These calculated values have been blurred a little, so none is exact.

The approximate r2SCAN+rVV10 with HSE06 band edges number for the conduction band offset of the film with respect to the substrate of Ba4As2O(101) with a La2O2Te(101) overlayer is about 1.0 eV.
For Si hopping between interstitial positions in θ-Al2O3 (C2/m, 4+ charge state) (remark: In r2SCAN a form with the displaced host atom further from the guest, or the host further rearranged, lies up to 0.2 eV below the lowest compact form), the migration barrier along [0 1 0] at the approximate r2SCAN meta-GGA level of theory is about 1.52 eV.
The value we adopt for the approximate r2SCAN+rVV10 with HSE06 band edges valence band offset of the film with respect to the substrate of Cu2HgGeS4(001) with a cubic ZnS(100) overlayer is about -0.21 eV.
Q: What is the approximate HSE06 hybrid DFT interface segregation energy with respect to a bulk-like site in In0.5Al0.5P for Sn replacing Al, Ga or In at the interface of In0.5Al0.5P grown on (001) In0.5Ga0.5P (1.55×10¹⁴ per cm²)? A: 0.0 eV.
We consider PbO/Mo0.25W0.75Te2 bilayer, for which the approximate r2SCAN+rVV10 with HSE06 band edges conduction band offset of the top layer with respect to the bottom layer is 2.06 eV.
For interfacial As-site Bi in the Al0.5Ga0.5As/GaAs(001) heterostructure (1.56×10¹⁴ per cm²), we find the approximate HSE06 hybrid DFT energy change on moving the impurity from the main interface site to the As site in the bulk of GaAs to be -0.01 eV.
For the CdSe(000-1)/HfSi interface (remark: this method failed a lab check: a barrier's change between two contacts on one III–V crystal; this method failed a lab check: a barrier's change between two nitrides or other such compounds on Si or Ge), we find the approximate r2SCAN with HSE06 band edges n-type Schottky barrier to be 0.57 eV.
What does approximate r2SCAN+rVV10 with HSE06 band edges give for the conduction band offset of the top layer with respect to the bottom layer of BiOBr/BiTeCl bilayer? 0.81 eV.
Question: For N on O's site next to N on O's site in theta-Al2O3 (C2/m), what is the lowest calculated energy vs. the NN pair (charge -2, separation 3.98 Å) in approximate r2SCAN meta-GGA? Answer: -0.23 eV.
For reference, the approximate HSE06 hybrid DFT interface segregation energy with respect to a bulk-like site in Si0.25Ge0.75 for carbon replacing germanium or silicon at the interface between the Ge layer and the Si0.25Ge0.75(001) substrate (1.59×10¹⁴ per cm²) (remark: the alloy is an ordered stand-in) is -0.04 eV.
Result for I on Te's site next to a vacancy of Cd in zinc-blende CdTe (F-43m), approximate HSE06 hybrid DFT level, pair binding energy (EF at midgap, energy cost of separating the pair): about 0.7 eV.
